Estimates from a network trained on simulations for possibly hypothetical materials.

ML-HSE06 with spin–orbit coupling run on InAs0.5P0.5/Cd0.75Mg0.25S0.6875Se0.3125 heterostructure grown on In0.75Al0.25As(001) (remark: this method failed a lab check) finished: valence band offset ΔE_v (positive if lower in Cd0.75Mg0.25S0.6875Se0.3125) = 1.07 eV